Estimates, from a fitted model

For each compound: ML-estimated band gap [eV]; ML-estimated atomic volume [Å³]; ML-estimated thermal conductivity [W/(cm K)]; ML-estimated formation enthalpy [eV per atom]; ML-estimated high-frequency dielectric constant
Mn₂As₄WO₁₅ | 3.02 13.2 0.0281 -1.7 3.41
Rb₀.₂K₁.₈CdSe₂O₆ | 4.74 16.4 0.0122 -1.5 3.02
Na0.08Li0.92F | 12.21 8.7 0.065 -3.2 1.90
La₄AlH₁₅ | 2.77 10.9 0.0301 -0.52 6.0
NdMn₀.₂Zn₀.₈AsO | 1.25 18.1 0.0216 -2.0 9.1
Al₀.₃₄Ga₀.₉₁₂Gd₀.₆₀₈In₀.₁₄O₃ | 4.98 12.0 0.0279 -2.9 3.54
ZnH₃C₂Se₀.₅W₀.₅N₃O₄ | 3.24 12.2 0.0158 -0.79 3.19
NaCdP | 1.07 22 0.0243 -0.45 9.1
ScIn2GaSe6 | 1.89 26 0.0084 -1.0 6.8
Ag₁.₀₃Ba₆Sn₅.₉₇S₁₆ | 1.79 26 0.0061 -1.3 6.6
SrZnS₂ | 3.31 23 0.0179 -1.7 5.1
ReBr₃ | 1.75 30 0.0124 -0.52 5.1
FeTe1.92S0.08 | 0.33 21 0.0285 -0.20 19.8
S₀.₈₃Sb₀.₁₇ | 2.05 26 0.0155 -0.11 6.7
Sn₀.₆₆Ge₀.₃₄Se | 0.93 25 0.0090 -0.41 15.1
Gd₂ZnSO₆ | 5.09 12.7 0.0175 -2.7 3.79
HgBa₂Zn₀.₁Ca₀.₉Cu₂O₆.₂₂ | 1.34 15.3 0.0176 -1.9 6.2
In₂FeS₃.₅₆Se₀.₄₄ | 1.30 22 0.0206 -0.69 6.9
Ba₃MgAl₁₃GaSe₂₅ | 3.33 26 0.0070 -1.3 5.2
Bi₁.₈Sb₀.₂S₃ | 1.26 25 0.0071 -0.31 12.9
Fe₀.₇₈Co₀.₂₂Au₃O₆ | 1.60 12.7 0.057 -0.52 7.5
KMg₄(BO₃)₃ | 5.82 10.7 0.0378 -2.9 2.55
Tl₁.₉Ag₀.₁Hg₃Te₄ | 0.88 31 0.00345 -0.21 13.3
CdAg₂Sn₂TeSe₄ | 0.95 26 0.00392 -0.35 11.6